Please note that all values here are machine-learned estimates of the indicated method's results, not actual calculations or measurements. Some random noise has been added.

When interstitial vanadium with the Pd-on-Ge substitution as its nearest neighbour in Ge (Fd-3m) is treated with ML-predicted HSE06, the binding energy (neutral pair relative to its separate neutral parts, positive if bound) is 1.68 eV.
If ML-predicted HSE06 is used for Zr at an interstitial site held at a cluster of three In substituted next to a vacancy in silicon, the resulting trap binding energy (last interstitial only, all species neutral, positive if trapped) is 1.7 eV.
Note that the ML-predicted HSE06 pair binding energy (neutral charge states, negative if unbound) for Cu substituting for Si directly beside Zn at a site normally held by Ge in SiGe (F-43m) is 0.7 eV.
Going by ML-predicted HSE06, the neutral-state binding energy for germanium with the Pt_i defect sitting right next to an extra F atom between lattice sites should be about 1.39 eV.
For the nearest-neighbour configuration of one Cu atom in place of a host Si atom and an interstitial O atom in silicon, the pair stabilization energy (energy saved by combining two neutral defects into a neutral complex) at the ML-predicted HSE06 level of theory is about 1.0 eV.
The ML-predicted HSE06 functional places the binding energy (cost of moving the two defects far apart, all species neutral) for the first-neighbour pair formed by the Ru interstitial and C occupying one Ge site in SiGe, ordered as zinc blende (the real alloy is random) at 0.9 eV.
Result for Mg occupying one Ge site with substitutional Ta as its nearest neighbour in germanium, ML-predicted HSE06 level, binding energy (neutral pair relative to its separate neutral parts, positive if bound): 1.9 eV.
